Machine-learning estimates for known or invented materials.

ML-r²SCAN run on NaZr3Te6 [P-3m1] finished: plasma frequency = 2.47 eV
ML-r²SCAN run on Bi2MgLiO6 [P4/mmm] finished: plasma frequency = 3.13 eV
ML-r²SCAN run on Ti3PtH [P2] finished: plasma frequency = 2.15 eV
ML-r²SCAN run on Sr5InAl2 [I4/mcm] finished: plasma frequency = 1.87 eV
ML-r²SCAN run on Cr2Nb5In [P-3m1] finished: plasma frequency = 2.75 eV
ML-r²SCAN run on Nb2Ru6B [Fm-3m] finished: plasma frequency = 5.19 eV
ML-r²SCAN run on Ca7Al17CuRh2 [Cmcm] finished: plasma frequency = 2.94 eV
ML-r²SCAN run on SrLa2Rh6 [P6/mmm] finished: plasma frequency = 2.97 eV
ML-r²SCAN run on Ba6Zn5In [Cmmm] finished: plasma frequency = 3.48 eV
ML-r²SCAN run on La8Mg2In2N5 [I41/acd] finished: plasma frequency = 2.02 eV
ML-r²SCAN run on TaMoB2 [Pmc21] finished: plasma frequency = 5.54 eV
ML-r²SCAN+rVV10 run on BaSn4Bi2 [C2/m] finished: plasma frequency = 4.50 eV